ML-HSE06 + SOC predicts that InₓAl₁₋ₓN (x = 0.125)/AlₓGa₁₋ₓN (x = 0.8125) on a (0001) GaN substrate has an estimated E_g(second layer) of 4.58 eV.
ML-r2SCAN predicts that Pt8GeCu2 (C2/m) has a ν of 0.380.
ML-HSEsol gives monoclinic Al₂CS (Pm) an estimated SOC-corrected band gap of 2.77 eV.
ML-r²SCAN+rVV10 with HSE06 band edges predicts that trigonal BeF₂(101̄0) on top of cubic Lu₂Ti₂O₇(100) has a conduction band offset E_c(film) − E_c(substrate) of 3.33 eV.